Estimated by a model fitted to DFT

Calculations on orthorhombic IrGe(101)/orthorhombic ThS2(001) with ML-predicted r2SCAN+rVV10 (remark: this method failed a lab check: work of separation) yield an interface separation energy of 1.52 J/m².
Calculations on cubic RbI(100)/cubic Si(110) with ML-predicted r2SCAN+rVV10 yield an interface separation energy of 0.29 J/m².
Calculations on cubic ZrRh3(100)/hexagonal Hf3Al3C5(0001) with ML-predicted r2SCAN+rVV10 yield an interface separation energy of 4.66 J/m².
With ML-predicted r2SCAN+rVV10, we obtain for I4/mmm Ba2ZnN2(101) on Pnma LaAsTe(101) an interface separation energy of 1.17 J/m².
Calculations on cubic Ag(111)/tetragonal Nb5Si3(100) with ML-predicted r2SCAN+rVV10 yield an interface separation energy of 2.57 J/m².
With ML-predicted r2SCAN+rVV10, we obtain for Mo(110) on MgWO4(−111) (wolframite structure) (remark: this method failed a lab check: a work of adhesion's change between two substrates) a work of interfacial separation per unit area of 1.77 J/m².
With ML-predicted r2SCAN+rVV10, we obtain for Re(0001) on a rock salt-type KBr(001) substrate (remark: this method failed a lab check: a work of adhesion's change between two substrates) a work of interfacial separation per unit area of 0.47 J/m².
Calculations on cubic Pt(111)/tetragonal Ca4Sb2O(001) with ML-predicted r2SCAN+rVV10 (remark: this method failed a lab check: work of separation) yield an interface separation energy of 2.05 J/m².